Estimates, from a fitted model

Table. ML-estimated band gap [eV].
Rb2Re3S0.75O5.25, 0.87
CdAgSbS3, 1.91
Ba1.85Sr0.15Zn0.2B2S5.2, 3.44
Ga0.2In0.8As0.76Sb0.24 [F-43m, cubic], 0.35
Hg3Ba8Sb3Se18, 1.83
WPr3S6Cl3, 2.06
Y0.99Ce0.01PO4, 8.55
Cs5As4.95Ga0.05C12, 2.57
In2ScHO5, 3.74
Li2SeS4, 2.20
Sr2Cd0.92Mg0.08TeO6, 3.96
MgBePdO4, 2.04
Cr3LiGeS7, 1.33
Ca6Te3Se4S5, 1.72
AlDy2RbSe4, 1.83
Ir4SnO7, 1.09
SmCu3S2.95Se0.05, 1.69
YNaRb2Br6, 5.26
CoCu2O2, 1.61
VBi0.1Lu0.9Se4, 0.75
Fe0.17ZrSe1.8S0.2, 0.41
ZnH2 [Ibam, orthorhombic], 4.74
Be3Se4, 2.09
Be2Ba3GeAs4, 1.02
GaZn2LiS4, 3.72
CuRhSnS4, 0.94
Cs3Bi1.72Sb0.28Br9, 2.53
NiFe2BaO5, 1.83
Ba3P3IO10, 5.81
NaSiBiSe4 [P21/c], 1.49
Y(BO2)3, 7.15
Sn4ZrBr6, 1.83